ML-DFT-r2SCAN gives Nb3Sn10Mo5Ir2 [I-4, No. 82] an imaginary part of the interband dielectric function at 3 eV of 20.0.

ML-DFT-r2SCAN predicts that HfNi7B2W2 [Cmcm, No. 63] has an elastic stiffness C44 of 135.1 GPa.

ML-r²SCAN+rVV10 predicts that Fe(110) on Mg-ended KMgF3(001) (cubic perovskite structure) has an interface distance d_int of 2.44 Å.

ML-DFT-r2SCAN gives Co2PdTe4 [P63/mmc, No. 194] a Pugh's ratio B/G of 2.43.

ML-DFT-r2SCAN gives Nb4C2MgP [P-6m2, No. 187] an elastic stiffness C12 of 91 GPa.

ML-DFT-r2SCAN predicts that Sr6Sn2Pt2Au3 [R3, No. 146] has a volume-normalised absorption cross-section of a small spherical particle in water over 700–1350 nm of 7.21 μm²/μm³.

ML-DFT-r2SCAN gives Ni2Sn3 [C2/c, No. 15] a saturation magnetisation μ_0M_s of 0.023 T.

ML-r²SCAN+rVV10 with HSE06 band edges gives P-3m1 SrMg2Sb2(10-11) on Fm-3m Rb2O(111), fit 2 a CBO (film − the substrate) of -0.85 eV.